We used a machine-learned model to estimate what the named method would give for every value below; these are not calculations or measurements. Some random noise has been added.

Estimated binding energy (positive if they attract) (between neutral defects) for the V_Hf–Pd_Hf complex in monoclinic ordered Hf0.5Zr0.5O2 (Pc, #7, alloy with ordered site occupancy) (estimated HSE06): 0.77 eV.
The estimated HSE06 functional places the binding energy (positive if they attract) (between neutral defects) for a vacancy of P next to As on Ga's site in zinc-blende GaP (F-43m) at 2.3 eV.
Within the estimated r2SCAN approximation, the work of separation after relaxation for an overlayer of Pb (111) on AlPO₄ (101̄2) with 11.1 atoms of O per square nanometre at the buried interface (remark: not checked against measurements) takes the value 0.33 J/m².
Note on the In (101)/TiN (110) interface with Mn impurities at 2.0e14 cm⁻² (remark: not checked against measurements): work of separation (relaxed separated slabs minus the joined interface, per unit area, with the impurity on its preferred side) with estimated r2SCAN is 1.86 J/m².
The relaxed adhesion energy (work per area to split the interface, minimized over which surface keeps the impurity) obtained with estimated r2SCAN for the Pt (111)/MgO (110) boundary decorated with a sheet density of 9.2e14 B atoms per cm² (remark: not checked against measurements) is 2.5 J/m².
With the estimated HSE06 functional, the stepwise interstitial binding energy for Ge containing a single Co interstitial attached to the vacancy-centred As3V cluster (remark: all defects neutral) works out to 3.1 eV.
With exchange and correlation described by estimated r2SCAN, the work of adhesion (energy per area to part the interface into relaxed surfaces, leaving the impurity where the energy is lower) for Na (110) on LaAlO₃ (101̄0) with Al at 7.1 atoms per nm² trapped beneath the film (remark: not checked against measurements) is 0.9 J/m².
Turning to the Zr_i–Na_Ge pair in zinc-blende SiGe (long-range-ordered alloy), the estimated HSE06 association energy (positive means attraction) for neutral pair from neutral constituents amounts to 3.2 eV.
The estimated r²SCAN+rVV10 prediction for the work of adhesion (energy per area to part the interface into relaxed surfaces, leaving the impurity where the energy is lower) of the Rh (111)/Ti-terminated Ti₃SiC₂ (0001) junction incorporating 5.3 atoms of S per square nanometre (remark: this method has passed no lab check, and failed one on pairs that react) is 2.0 J/m².
In this work, the interfacial work of separation for the CuPd (110)/tetragonal zirconia-structured HfO₂ (101) interface with B at a dose of 4.5e14 cm^-2 (remark: this method failed a lab check: a work of adhesion's change between two substrates) at the estimated r²SCAN+rVV10 level is about 1.4 J/m².
We consider S on N's site next to Te on N's site in wurtzite AlN (P63mc), for which the estimated HSE06 association energy (neutral pair from neutral constituents, energy released on pairing) is about 0.2 eV.
The estimated r2SCAN work of separation (relaxed separated slabs minus the joined interface, per unit area, with the impurity on its preferred side) for TiN (001) on N-terminated Ta₂N (1̄21̄1) with an amount of P equivalent to 0.54 ML trapped beneath the film (remark: not checked against measurements) is about 0.7 J/m².
Based on estimated HSE06, the total cluster binding energy for the Ga3V cluster in α-Ge (remark: all defects neutral) is estimated at about 1.7 eV.
Checked the estimated r2SCAN relaxed work of adhesion for a film of Co (0001) on BaO (001) with C at 3.9 atoms per nm² at the interface (remark: not checked against measurements) and got 1.7 J/m².
System: an interface holding a sheet density of 1.3e15 Cl atoms per cm² between Ir (111) and V-terminated VB₂ (0001) (remark: not checked against measurements); functional: estimated r2SCAN; relaxed work of adhesion: 0.3 J/m².
According to estimated HSE06, the binding energy of the complex (positive = bound) for neutral pair from neutral constituents for an oxygen vacancy defect paired with the scandium interstitial in cubic In2O3 equals about 0.0 eV.
Next is the complex formed when an interstitial Fe atom joins a vacant site bordered by two In in substitutional positions in diamond cubic Si (Fd-3m), where estimated HSE06 puts the capture energy (drop in energy on adding one neutral interstitial to the neutral cluster) at 1.91 eV.
